| formula | theory | density [g/cm³] |
|---|---|---|
| a-SiO2-Al2O3-La2O3 (molar ratio 60.1:29.4:10.5) | an ML model of a learned potential | 3.16 |
| amorphous Sb42Al30Sc28 oxide | an ML model of a learned potential | 4.09 |
| a-Al2O3-Ta2O5-Sc2O3-SiO2 (molar ratio 44.2:28.8:19.2:7.7) | an ML model of a learned potential | 4.92 |
| a-Si0.86Mg0.14O0.97N0.59 | an ML model of a learned potential | 2.65 |
| a-Se61Ge22Si17 | an ML model of a learned potential | 3.80 |
| a-Al2O3-SiO2-La2O3 (molar ratio 42.9:49.6:7.5) | an ML model of a learned potential | 3.07 |
| a-Te68Se15Si14Sb3 | an ML model of a learned potential | 4.94 |
| amorphous Mg42Al34Ta16Si8 oxide | an ML model of a learned potential | 4.11 |
| a-Si44Se31S14As11 | an ML model of a learned potential | 3.03 |
| a-Si0.9Ti0.1O1.61N0.26 | an ML model of a learned potential | 2.40 |
| amorphous Si98La2 oxide | an ML model of a learned potential | 2.26 |
| a-Ge0.52Sc0.48O1.37N0.26 | an ML model of a learned potential | 3.94 |
| a-SiO2-MgO (molar ratio 55:45) | an ML model of a learned potential | 2.55 |
| amorphous Ta65Se26Sr9 oxide | an ML model of a learned potential | 5.74 |
| a-Si0.53Al0.28Y0.14Ti0.05O1.39N0.27 | an ML model of a learned potential | 3.02 |
| a-Te56Ga21Ge15As8 | an ML model of a learned potential | 5.18 |